Estimated by a model fitted to DFT

We ran ML-predicted r2SCAN+rVV10 on P-3m1 Co<sub>2</sub>AlSi<sub>2</sub>(0001) deposited on P6<sub>3</sub>/mmc Sc<sub>2</sub>O<sub>2</sub>S(0001) (remark: this method failed a lab check: work of separation) and found that its work of separation is 0.62 J/m².
We ran ML-predicted r2SCAN+rVV10 on I-42m NiSi<sub>3</sub>P<sub>4</sub>(100) deposited on Fm-3m RbCl(100) and found that its work of separation is 0.21 J/m².
We ran ML-predicted r2SCAN+rVV10 on I-42d ZnSnP2(110) on Pnma SrSnO3(001) and found that its work of separation is 1.39 J/m².
When Fm-3m HoAs(100) deposited on Fm-3m PaAs(100) is calculated with ML-predicted r2SCAN+rVV10, the work of separation is 2.01 J/m².
We ran ML-predicted r2SCAN+rVV10 on I4/mcm Fe2B(001) on Pnna GeAsSe(001) (remark: this method failed a lab check: work of separation) and found that its work of separation is 1.43 J/m².
When I41/amd Mo2N(100) on P63/mmc Ti2AlN(0001) is calculated with ML-predicted r2SCAN+rVV10, the work of separation is 4.75 J/m².
When P6<sub>3</sub>/mmc Co(0001) deposited on P4<sub>2</sub>/mnm MoO<sub>2</sub>(100) is calculated with ML-predicted r2SCAN+rVV10, the work of separation is 1.75 J/m².
When Fm-3m Cu(100) deposited on Pm-3m YZn(111) is calculated with ML-predicted r2SCAN+rVV10, the work of separation is 2.88 J/m².
When P4/mmm NbRu(101) deposited on F-43m CdTe(111)B is calculated with ML-predicted r2SCAN+rVV10 (remark: this method failed a lab check: work of separation), the work of separation is 1.98 J/m².
We ran ML-predicted r2SCAN+rVV10 on P-3m1 MgI2(0001) on Pnma SrCaSi(001) and found that its work of separation is 0.31 J/m².
We ran ML-predicted r2SCAN+rVV10 on P63/mmc Cr2AlC(0001) on Fd-3m Fe3O4(111) and found that its work of separation is 3.92 J/m².
When P-3m1 Sc<sub>2</sub>C(0001) deposited on Pm-3m ThRh<sub>3</sub>(111) is calculated with ML-predicted r2SCAN+rVV10, the work of separation is 3.38 J/m².
When Fddd TiSi2(001) on R-3m GeSb2Te4(0001) is calculated with ML-predicted r2SCAN+rVV10 (remark: this method failed a lab check: work of separation), the work of separation is 1.22 J/m².
When F-43m InP(111)A on F-43m BeTe(111)B is calculated with ML-predicted r2SCAN+rVV10, the work of separation is 1.94 J/m².
We ran ML-predicted r2SCAN+rVV10 on Cmcm Hf<sub>3</sub>AlN(010) deposited on I4/mmm Cs<sub>2</sub>HgO<sub>2</sub>(001) (remark: this method failed a lab check: work of separation) and found that its work of separation is 0.77 J/m².
When F-43m GaSb(100) deposited on F-43m LiAlSi(110) is calculated with ML-predicted r2SCAN+rVV10, the work of separation is 0.95 J/m².
We ran ML-predicted r2SCAN+rVV10 on P4/nmm ZrSiSe(001) deposited on P6<sub>3</sub>mc GaN(10-10) (remark: this method failed a lab check: work of separation) and found that its work of separation is 0.49 J/m².
We ran ML-predicted r2SCAN+rVV10 on P4/mmm CoPt(101) deposited on Imma BaAg<sub>2</sub>(011) and found that its work of separation is 2.12 J/m².
When I4/mcm Cr<sub>5</sub>B<sub>3</sub>(101) deposited on Pm-3m NbRh<sub>3</sub>(110) is calculated with ML-predicted r2SCAN+rVV10, the work of separation is 5.23 J/m².
We ran ML-predicted r2SCAN+rVV10 on Fd-3m TiW(111) [bcc (111)] deposited on Fm-3m Rh<sub>2</sub>P(111) and found that its work of separation is 5.19 J/m².
We ran ML-predicted r2SCAN+rVV10 on Fm-3m Al(100) deposited on P-4m2 InGaAs<sub>2</sub>(001) [zincblende (100)] (remark: this method failed a lab check: work of separation) and found that its work of separation is 1.12 J/m².
When Pm-3n Nb3Au(110) on Fd-3m MgSc2S4(100) is calculated with ML-predicted r2SCAN+rVV10 (remark: this method failed a lab check: work of separation), the work of separation is 2.3 J/m².
We ran ML-predicted r2SCAN+rVV10 on Im-3m Ta(100) deposited on Fm-3m PrH<sub>2</sub>(110) and found that its work of separation is 2.31 J/m².
We ran ML-predicted r2SCAN+rVV10 on Pm-3m PbTiO<sub>3</sub>(100) deposited on F-43m CdTe(110) and found that its work of separation is 0.38 J/m².
When I4/m Nb5Te4(100) on Pnnm Pd2B(010) is calculated with ML-predicted r2SCAN+rVV10, the work of separation is 0.9 J/m².
When Im-3m Ta(111) deposited on P6<sub>3</sub>/mmc K<sub>3</sub>Bi(10-10) is calculated with ML-predicted r2SCAN+rVV10 (remark: this method failed a lab check: work of separation), the work of separation is 0.98 J/m².
When P3<sub>1</sub>21 BeF<sub>2</sub>(10-11) deposited on C2/m MgV<sub>2</sub>O<sub>6</sub>(10-1) is calculated with ML-predicted r2SCAN+rVV10, the work of separation is 0.87 J/m².
When Cmcm YGe<sub>3</sub>(010) deposited on Fd-3m Si(100) is calculated with ML-predicted r2SCAN+rVV10 (remark: this method failed a lab check: work of separation), the work of separation is 3.19 J/m².
When Pnnm CrB4(101) on P63/mmc PtSn(10-10) is calculated with ML-predicted r2SCAN+rVV10, the work of separation is 1.87 J/m².
We ran ML-predicted r2SCAN+rVV10 on Cmcm Zr<sub>3</sub>AlN(010) deposited on Pnma LaScO<sub>3</sub>(001) (remark: this method failed a lab check: work of separation) and found that its work of separation is 2.19 J/m².
When P-3m1 Ag<sub>2</sub>F(01-11) deposited on C2/c Nb<sub>2</sub>O<sub>5</sub>(001) is calculated with ML-predicted r2SCAN+rVV10 (remark: this method failed a lab check: work of separation), the work of separation is 1.26 J/m².
We ran ML-predicted r2SCAN+rVV10 on P4<sub>2</sub>/mnm RuO<sub>2</sub>(110) deposited on P6/mmm LaZn<sub>5</sub>(11-21) and found that its work of separation is 2.9 J/m².